Surrogate-model predictions

Within ML-estimated r2SCAN+rVV10, a TiSe2(0001) [P-3m1]/Rb2ZnCl4(001) [Pnma] junction (remark: this method failed a lab check: work of separation) is found to have a work of separation of 0.2 J/m².
a SrPd5(0001) [P6/mmm]/W5Si3(101) [I4/mcm] junction was studied in ML-estimated r2SCAN+rVV10, where its work of separation equals 4.1 J/m².